# Values estimated by a neural network (not calculations)

Task: estimate the ML-r²SCAN result for tetragonal Cu₃DySr₂O₆ (P4/mmm).
Answer: electron mass (in the ab plane) 0.66 m_e